# Approximate values from a learned model for known or invented materials

1. PbTiO3/Ba0.5Pb0.5TiO3 heterojunction, coherently strained to (001)-oriented SrHf0.5Sn0.5O3: an ML model of a dielectric-dependent hybrid with spin–orbit coupling (remark: this method failed a lab check) hole barrier from the first layer into the second 0.30 eV
2. KTaO3/PbSnO3 heterojunction, coherently strained to (001)-oriented Ba0.5Ca0.5SnO3: an ML model of a dielectric-dependent hybrid with spin–orbit coupling (remark: this method failed a lab check) hole barrier from the first layer into the second -0.51 eV
3. K0.5Ag0.5NbO3/Ba0.5Sr0.5Sn0.75Ge0.25O3 on SrSn0.25Ti0.75O3(001): an ML model of a dielectric-dependent hybrid with spin–orbit coupling (remark: this method failed a lab check) hole barrier from the first layer into the second 0.75 eV
4. CaGeO3/CaHf0.25Sn0.75O3 heterojunction, coherently strained to (001)-oriented NdGaO3: an ML model of a dielectric-dependent hybrid with spin–orbit coupling (remark: this method failed a lab check) hole barrier from the first layer into the second 0.40 eV
5. LaScO3/La0.5Bi0.5ScO3 on SrTiO3(001): an ML model of a dielectric-dependent hybrid with spin–orbit coupling (remark: this method failed a lab check) hole barrier from the first layer into the second -0.85 eV
6. AgSbO3/K0.5Ag0.5TaO3 heterojunction, coherently strained to (001)-oriented La0.5Bi0.5Al0.5Sc0.5O3: an ML model of a dielectric-dependent hybrid with spin–orbit coupling (remark: this method failed a lab check) hole barrier from the first layer into the second 0.37 eV
7. K0.5Na0.5SbO3/PbHf0.25Sn0.75O3 heterojunction, coherently strained to (001)-oriented BaZr0.75Sn0.25O3: an ML model of a dielectric-dependent hybrid with spin–orbit coupling (remark: this method failed a lab check) hole barrier from the first layer into the second -0.67 eV
8. La0.5Bi0.5GaO3/KTaO3 heterojunction, coherently strained to (001)-oriented SrTiO3: an ML model of a dielectric-dependent hybrid with spin–orbit coupling (remark: this method failed a lab check) hole barrier from the first layer into the second 0.88 eV